Surrogate-model predictions for possibly hypothetical materials (not simulated directly)

When amorphous Ca-doped TeO₂ (21 cation % Ca) is calculated with ML-r2SCAN+rVV10 (remark: a learned potential made the glass), the modulus of elasticity is 43.6 GPa.
We ran ML-r2SCAN+rVV10 on amorphous Si₃₇.₁₇Mg₀.₇₆O₃₆N₂₆.₀₇ (remark: a learned potential made the glass) and found that its modulus of elasticity is 145 GPa.
We ran ML-r2SCAN+rVV10 on amorphous zirconium-boron-nitrogen-hydrogen (9 at.% Zr, 59 at.% B, 13 at.% N and 19 at.% H, density 1.851 g/cm³) (remark: a learned potential made the glass) and found that its modulus of elasticity is 150 GPa.
When amorphous iron-cobalt-phosphorus (80 at.% Fe, 5 at.% Co and 15 at.% P) is calculated with ML-r2SCAN meta-GGA (remark: a learned potential made the glass; the modulus is about 15% above a fully relaxed glass's), the modulus of elasticity is 148 GPa.
We ran ML-r2SCAN+rVV10 on amorphous B44Sb24Se32 (remark: a learned potential made the glass) and found that its modulus of elasticity is 48.4 GPa.
We ran ML-r2SCAN+rVV10 on amorphous Zn-Sn-Ge-In-O (cation ratio Zn:Sn:Ge:In = 50:34:9:7) (remark: a learned potential made the glass) and found that its modulus of elasticity is 108 GPa.
We ran ML-r2SCAN meta-GGA on amorphous cobalt-niobium-boron (69 at.% Co, 17 at.% Nb and 14 at.% B) (remark: a learned potential made the glass; the modulus is about 15% above a fully relaxed glass's) and found that its modulus of elasticity is 172 GPa.
We ran ML-r2SCAN+rVV10 on amorphous Nb₂₀.₃Ti₁₄.₇O₃₄.₄N₃₀.₅ (remark: a learned potential made the glass) and found that its modulus of elasticity is 139 GPa.
We ran ML-r2SCAN meta-GGA on amorphous cobalt-nickel-calcium (42 at.% Co, 42 at.% Ni and 16 at.% Ca) (remark: a learned potential made the glass; the modulus is about 15% above a fully relaxed glass's) and found that its modulus of elasticity is 88 GPa.
When amorphous Ta71Al23Ti6 oxide is calculated with ML-r2SCAN+rVV10 (remark: a learned potential made the glass), the modulus of elasticity is 96 GPa.
We ran ML-r2SCAN meta-GGA on amorphous Zr₂YW (remark: a learned potential made the glass; the modulus is about 15% above a fully relaxed glass's) and found that its modulus of elasticity is 63 GPa.
When amorphous yttrium-nitrogen (78 at.% Y and 22 at.% N, density 2.046 g/cm³) is calculated with ML-r2SCAN+rVV10 (remark: a learned potential made the glass), the modulus of elasticity is 58 GPa.
When amorphous Ge26W74 is calculated with ML-r2SCAN+rVV10 (remark: a learned potential made the glass), the modulus of elasticity is 181 GPa.
We ran ML-r2SCAN+rVV10 on amorphous silicon-arsenic-tellurium (5 at.% Si, 2 at.% As and 93 at.% Te) (remark: a learned potential made the glass) and found that its modulus of elasticity is 18.6 GPa.
We ran ML-r2SCAN+rVV10 on amorphous scandium-nitrogen (71 at.% Sc and 29 at.% N, density 2.540 g/cm³) (remark: a learned potential made the glass) and found that its modulus of elasticity is 116 GPa.
We ran ML-r2SCAN+rVV10 on amorphous Si53Ca47 oxynitride with 7% N (remark: a learned potential made the glass) and found that its modulus of elasticity is 78 GPa.